C6H8Cl2AgN4 (space group P-1, #2)
functional: ML-r2SCAN+rVV10
longitudinal sound speed: 3.33 km/s

Zr2Ca5P6 (space group Pbam, #55)
functional: ML-r2SCAN
longitudinal sound speed: 5.84 km/s

Mn4Pu2Ba2Po11 (space group Cmmm, #65)
functional: ML-r2SCAN+U
longitudinal sound speed: 2.60 km/s

MgPd6Sn (space group P4/mmm)
functional: ML-r2SCAN
longitudinal sound speed: 4.48 km/s